- Mg5Au4Rh in P4/mmm: ML-r2SCAN unscreened free-carrier plasma energy ħω_p 7.0 eV
- Cu1 Ru1 Sn4 in I4/mcm, No. 140: ML-r2SCAN unscreened free-carrier plasma energy ħω_p 3.8 eV
- Ni2 V1 W3 in Cmcm, No. 63: ML-r2SCAN unscreened free-carrier plasma energy ħω_p 3.9 eV
- Ag3 Se4 Zr1 in P-43m, No. 215: ML-r²SCAN+rVV10 unscreened free-carrier plasma energy ħω_p 2.1 eV
- Ag1 Ba1 In7 Sn2 Ti2 in P-1, No. 2: ML-r2SCAN unscreened free-carrier plasma energy ħω_p 2.8 eV
- ordered ScTa2.5Nb2.5C6 in Pc, No. 7: ML-r2SCAN unscreened free-carrier plasma energy ħω_p 4.2 eV
- Ta7Ir3Pd7Pt7Rh12 in P1: ML-r2SCAN unscreened free-carrier plasma energy ħω_p 3.0 eV
- Ca4 Ga1 Pd3 in R-3m, No. 166: ML-r2SCAN unscreened free-carrier plasma energy ħω_p 4.5 eV